Properties predicted by machine learning for possibly hypothetical materials:

When YLu14Th [P4/mmm] is calculated with ML-r²SCAN, the formation enthalpy is 0.07 eV/atom.
We ran ML-r²SCAN on the (110) surface of YCo8Ga4 [I4/mmm] and found that its surface energy per unit area is 1.81 J/m².
We ran ML-r²SCAN on a neutral barium vacancy in BaNi2P4 [I4/mmm] (Ba-rich) and found that its ΔEf is 3.83 eV.
We ran ML-r²SCAN on a largely disordered La3Ru/HfO2 stack (remark: a learned potential made the glass; this method failed a lab check) and found that its effective work function (EWF) is 3.31 eV.
When MnGeO4 [Cmmm] is calculated with ML-HSE, the estimated bandgap is 2.22 eV.
We ran ML-r2SCAN+rVV10 with HSE06 band edges on Al3Sc(111) on Sr-ended SrHfO3(010) (orthorhombic perovskite structure) and found that its Schottky barrier to the conduction band is 1.60 eV.
We ran ML-r²SCAN on a crystalline Ta3Al/ZrO2 stack (remark: a learned potential made the glass) and found that its work of separation W_sep without relaxation is 3.55 J/m².
When KCrSe2S [P-1] is calculated with ML-r2SCAN+rVV10, the electron effective mass is 1.77 mₑ.